compound; theory; interface energy [J m-2]
PdSb on a diamond(100) substrate; ML-r2SCAN meta-GGA; 4.51